Output of a DFT surrogate for materials that may not exist

When NaTlSe4Br4 in R3, no. 146 is calculated with ML-r²SCAN+rVV10, the valence-band hole effective mass is 2.44 m_e.

We ran ML-r²SCAN+rVV10 on glassy 59SiO2·41HfO2 (remark: a learned potential made the glass) and found that its density is 4.85 g cm⁻³.

When Gd6Mg4Si6N8O13 in R3m, no. 160 is calculated with ML-r2SCAN, the electron effective mass is 2.69 m_e.

We ran ML-HSE06 on a learned potential's paths on Mn interstitial migration in Ra2MnWO6 in P-1, no. 2 (ion charge: 1, path: the easiest) and found that its migration barrier is 1.13 eV.

When Cr3Si on H-terminated diamond(111) is calculated with ML-r²SCAN with HSE06 band edges (remark: this method failed a lab check), the n-type Schottky barrier is 4.81 eV.

We ran ML-r²SCAN+rVV10 on P21/m HfTe3(001) on P-3m1 Rb2PtC2(10-10) (remark: this method failed a lab check) and found that its work of separation (WoS) is 0.42 J/m².

When Hf2Rh2Al(010) in Immm, no. 71 is calculated with an ML model of the study of adsorption in HSE06 (starting from r²SCAN's structures), the adsorption energy E_ads of Cl at the HSE06 level is -2.35 eV.

We ran ML-HSE06 on KOsBeH7 in P1, no. 1 and found that its estimated bandgap energy is 4.95 eV.